Compound; Symmetry; Theory; Plasmonic FOM (−Re ε/Im ε) at 633 nm
hexagonal Cu1 Ga1 Y4 Zn2; P6̄m2; ML-DFT-r2SCAN; 0.07
MnAlV3Pb2Au; P1; ML-DFT-r2SCAN; 0.00